Rough figures, taken from calculations and perturbed at random.

For S for Si in plane 1 (site 1, with 3 Ti, 2 Ge and 1 Si as neighbours) at a contact of amorphous Ti0.50(Si,Ge)0.50 on Si0.5Ge0.5, sample 2, approximate r²SCAN (Ansatz, unrelaxed) gives the E_seg (bulk → site) as -1.80 eV.
Entry for As substituting for Si in plane 5 (site 1, 4 Si neighbors) at the a-Ti0.50Si0.50/Si interface, sample 11: approximate r²SCAN (VASP, unrelaxed, k points: 2) E_seg (bulk → site) = -0.22 eV.
Approximate HSE06 + spin-orbit coupling E_seg (bulk → site) for the As-doped a-Ti0.62(Si,Ge)0.38/Si0.5Ge0.5 interface (sample 4, dopant on Si site 3 in layer 2, coordination 2 Ti + 1 Ge + 3 Si): about -0.43 eV.
What does approximate r²SCAN (VASP, relaxed) give for the E_seg (bulk → site) of B substituting for Si in plane 5 (site 2, 4 Si neighbors) at the a-Ti0.50Si0.50/Si interface, sample 20? -0.27 eV.
Here the E_seg (bulk → site) for As in a void on the film side of the a-Ni0.50Si0.50/Si interface (sample 3, site 2, coordinated by 1 Ni and 6 Si) is given by approximate HSE06 + spin-orbit coupling as about 0.30 eV.
Applied to C for Ge in plane 1 (site 3, with 4 Ti, 2 Ge and 1 Si as neighbours) at a contact of amorphous Ti0.50(Si,Ge)0.50 on Si0.5Ge0.5, sample 4, approximate HSE06 + spin-orbit coupling gives the E_seg (bulk → site) as -0.17 eV.
For B for Si in plane 2 (site 2, with 4 Si as neighbours) at a contact of amorphous Ni0.50Si0.50 on Si, sample 3, the E_seg (bulk → site) at the approximate r²SCAN (VASP, relaxed) level of theory is -0.6 eV.
With exchange and correlation described by approximate r²SCAN (VASP, relaxed), the E_seg (bulk → site) for Ga for Si in plane 5 (site 3, with 4 Si as neighbours) at a contact of amorphous Ti0.50Si0.50 on Si, sample 8 is about -0.24 eV.
The E_seg (bulk → site) that approximate r²SCAN (VASP, relaxed) assigns to an amorphous Ti0.50Ge0.50 contact on Ge (sample 3) with B in place of the Ge atom at site 5 in the film (adjacent to 5 Ti and 3 Ge) is about 0.21 eV.
Density functional theory with approximate HSE06 (VASP, unrelaxed) puts the E_seg (bulk → site) for Ga substituting for Si in plane 3 (site 1, 4 Si neighbors) at the a-Ni0.50Si0.50/Si interface, sample 3 at -0.1 eV.
